The following values are all machine-learning estimates of the named functional's results, rather than calculations or measurements. Some random noise has been added.

Next is a vacant Zr site and Bi at a site normally held by Zr in adjacent positions in the zircon, ZrSiO4 lattice, where ML-HSE06 puts the neutral complex binding energy at 3.95 eV.
Within the ML-HSE06 approximation, the defect-pair binding energy (all species neutral, positive for attraction) for the 1NN complex of a single B atom replacing Ge with a single F atom replacing Ge in SiGe (F-43m) takes the value about 0.8 eV.
With the ML-r2SCAN+rVV10 functional, the relaxed separation energy per unit area for the RuAl(110)/aluminium diboride-type ScB2(10-11) boundary decorated with H at an areal density of 10.7 nm^-2 (remark: this method has passed no lab check, and failed one on pairs that react) works out to 1.80 J/m².
The relaxed work of adhesion for Rh(111) bonded to MgF2(101) (rutile structure) with 11.8 atoms of B per square nanometre in between (remark: this method failed a lab check: a work of adhesion's change between two substrates), according to ML-r2SCAN+rVV10, is 0.5 J/m2.
Question: For a single AlBe2V defect in silicon, what is the total binding energy (energy released on assembling the neutral cluster from isolated neutral defects) in ML-HSE06? Answer: 4.1 eV.
